Estimated by a model fitted to DFT

| compound | space group | system | method | result |
|---|---|---|---|---|
| germanium-I | - | germanium vacancy complexed with sodium at an interstitial site | ML-hybrid DFT (HSE06) | binding energy (positive if they attract) (Fermi level at mid-gap) 1.05 eV |
| c-silicon | - | substitutional platinum complexed with iron at an interstitial site | estimated hybrid DFT (HSE06) | binding energy (positive if they attract) (between neutral defects) 0.99 eV |
| monoclinic hafnium oxide | P2₁/c | iodine substitutional on oxygen complexed with a strontium substitutional on hafnium | surrogate hybrid DFT (HSE06) | binding energy (positive if they attract) (I_O(+1) + Sr_Hf(-2) → I_O–Sr_Hf(-1)) 1.22 eV |
| cubic boron arsenide | - | phosphorus substitutional on arsenic complexed with a tungsten substitutional on boron | surrogate hybrid DFT (HSE06) | binding energy (positive if they attract) (P_As(0) + W_B(+3) → P_As–W_B(+3)) -0.01 eV |
| zincblende gallium phosphide | - | oxygen substitutional on phosphorus complexed with a titanium substitutional on gallium | ML-predicted hybrid DFT (HSE06) | binding energy (positive if they attract) (O_P(+1) + Ti_Ga(0) → O_P–Ti_Ga(+1)) 0.63 eV |
| m-zirconia | - | zirconium vacancy complexed with sodium at an interstitial site | estimated hybrid DFT (HSE06) | binding energy (positive if they attract) (Fermi level at the conduction band's bottom) 2.85 eV |
| molybdenite (molybdenum disulfide) | P6₃/mmc | aluminum substitutional on molybdenum complexed with hydrogen at an interstitial site | ML-estimated hybrid DFT (HSE06) | binding energy (positive if they attract) (Al_Mo(-2) + H_i(0) → Al_Mo–H_i(-2)) 1.51 eV |
| 2H-WS2 | P63/mmc | F on S's site next to Nb on W's site | ML-predicted hybrid DFT (HSE06) | binding energy (positive if they attract) (Fermi level at the conduction band's bottom) 0.26 eV |